ML-r2SCAN+rVV10 with HSE06 band edges gives Ir(111) on LiTaO3(10−10) (lithium niobate structure) a barrier height ΦBn of 2.0 eV.
ML-r2SCAN+rVV10 with HSE06 band edges gives an orthorhombic Y3Ge4(001) contact on monoclinic ZrO2(110) (remark: this method failed a lab check) a barrier height ΦBn of 1.0 eV.
ML-r²SCAN predicts that the neutral Ho vacancy in HoPtGa (No. 189) (under holmium-rich conditions) has a formation energy of 3.9 eV.
ML-r2SCAN+U gives the Al2TiO5(0 0 1) surface (No. 15) (from the bulk band edges) an E_vac − E_VBM of 7.3 eV.
an ML model of a dielectric-dependent hybrid + SOC predicts that the interface of PbTiO3 with SrGe0.25Ti0.75O3 on K0.5Ag0.5NbO3(001) (remark: this method failed a lab check) has a VBM of PbTiO3 relative to SrTi0.75Ge0.25O3 of 0.9 eV.
ML-r2SCAN+rVV10 with HSE06 band edges gives a C substitutional on As in HgGa4As4Se (No. 160) (at the allowed chemical potentials that minimize its formation energy) (remark: further charges may be stable) a defect formation energy with EF halfway between the VBM and CBM of 2.5 eV.
ML-r2SCAN+rVV10 gives melt-quenched amorphous (Nb2O5)0.418(ZrO2)0.312(TiO2)0.128(GeO2)0.142 (remark: a learned potential made the glass) a formation energy per atom of -2.9 eV/atom.
ML-r²SCAN predicts that Sr5Al2Si2N8 (No. 60) has an effective hole mass of 2.0 m₀.